# Surrogate-model predictions for possibly hypothetical materials (not first-principles results)

PdRu2V [P4/mmm] was studied in ML-r2SCAN, where its interband ε2 (1 eV) equals 65.
Within ML-r2SCAN, Ca2Rh4GeAs3 [P-4m2] is found to have an interband ε2 (1 eV) of 41.6.
V2La2Ge3 [Immm] was studied in ML-r2SCAN, where its interband ε2 (1 eV) equals 22.4.
Bi2RuSc8 [Immm] was studied in ML-r2SCAN, where its interband ε2 (1 eV) equals 26.6.
Cu9NiAs28P [P21/c] was studied in ML-r2SCAN, where its interband ε2 (1 eV) equals 21.2.
Within ML-r2SCAN, GaPtMg [I4mm] is found to have an interband ε2 (1 eV) of 18.7.
Within ML-r2SCAN, Ni9Co2Al6TiMg3 [Cmm2] is found to have an interband ε2 (1 eV) of 34.2.
Within ML-r2SCAN, IrBa2Si3 [Fmmm] is found to have an interband ε2 (1 eV) of 25.6.
Within ML-r2SCAN, IrNb3S [Cmcm] is found to have an interband ε2 (1 eV) of 48.4.
SrRh4Ga6 [P-6m2] was studied in ML-r2SCAN, where its interband ε2 (1 eV) equals 49.2.
Al2PtIr [P4/mmm] was studied in ML-r2SCAN, where its interband ε2 (1 eV) equals 19.5.
Within ML-r2SCAN, Ge4Ni2Zn3 [C2/m] is found to have an interband ε2 (1 eV) of 40.9.